Values estimated by a neural network for possibly hypothetical materials (not first-principles results):

formula, symmetry, method, remark, result
Ca2Pt2GaAl, P21/m, ML-r²SCAN, -, predicted band gap 0.00 eV
Re(0001) on KCl(110) (rock salt structure), -, ML-r2SCAN+rVV10 with HSE06 band edges, -, electron barrier 2.49 eV
Pb3Dy14S24, C2, ML-HSE06, without LO-TO splitting, top optical phonon 339 cm⁻¹
Zr6Ru5Al7, "P6_3/mcm, #193", ML-r²SCAN, -, predicted band gap 0.00 eV